Compound; Theory; Unrelaxed work of separation [J/m²]
monolayer ZrS2 on Ti3C2Cl2; ML-r2SCAN+rVV10; 0.25
single-layer WS2 in contact with Mo(110); ML-r2SCAN+rVV10; 1.61
single-layer Bi2Te3 in contact with Rh(111); ML-r2SCAN+rVV10; 1.89
single-layer MoSi2N4 in contact with Ru(11-20); ML-r2SCAN+rVV10; 0.86
single-layer PdSe2 in contact with Nb2CS2; ML-r2SCAN+rVV10; 0.31
monolayer SnSe2 on RhTe2; ML-r2SCAN+rVV10; 0.33
single-layer Bi2Te3 in contact with PtTe; ML-r2SCAN+rVV10; 0.31
single-layer WSSe (S side down) in contact with Pd(111); ML-r2SCAN+rVV10; 1.32
single-layer PdSe2 in contact with Mo(110); ML-r2SCAN+rVV10; 4.63
single-layer BiOI in contact with Rh(100); ML-r2SCAN+rVV10; 1.04
single-layer SnS in contact with TaS2; ML-r2SCAN+rVV10; 0.44
single-layer ZrNCl in contact with Pd(111); ML-r2SCAN+rVV10; 0.49
single-layer PtSe2 in contact with Sc(0001); ML-r2SCAN+rVV10; 3.81
monolayer TiS3 on HfSiS; ML-r2SCAN+rVV10; 0.33
monolayer α-In2Se3 (tetrahedral In down) on graphite; ML-r2SCAN+rVV10; 0.27
single-layer h-BN in contact with Ir(100); ML-r2SCAN+rVV10; 0.50
single-layer HfSe2 in contact with In(001); ML-r2SCAN+rVV10; 0.43
single-layer ZrSe2 in contact with Cd(10-10); ML-r2SCAN+rVV10; 0.50
single-layer HfS2 in contact with ZrSiSe; ML-r2SCAN+rVV10; 0.25
single-layer Bi2Te3 in contact with Zn(0001); ML-r2SCAN+rVV10; 0.45
single-layer BiOBr in contact with NbC(100); ML-r2SCAN+rVV10; 0.45
single-layer Sb2Te3 in contact with CuZn(110); ML-r2SCAN+rVV10; 0.82
monolayer BiOCl on CoSi2(111); ML-r2SCAN+rVV10; 0.26
single-layer Bi2Se3 in contact with Nb(110); ML-r2SCAN+rVV10; 5.31